# Properties predicted by machine learning for materials that may not exist (not first-principles results)

We ran ML-hybrid DFT (HSE06) on Cd2GeS4 (space group Cm, No. 8) and found that its electronic part of the relative permittivity (εel) is 5.18.
When amorphous Sn0.47Mg0.28Si0.25O1.72 is calculated with ML-r²SCAN+rVV10 (remark: a learned potential made the glass), the modulus of elasticity is 110 GPa.